Compound  Symmetry  Case  Functional  Electron effective mass [m_e]
Mg4O(AsO4)2  No. 14  -  ML-r²SCAN  0.45
Ca2MgAl2Si3O12  No. 156  carriers: electrons  ML-HSE06 with spin-orbit coupling where it matters, over all directions  0.47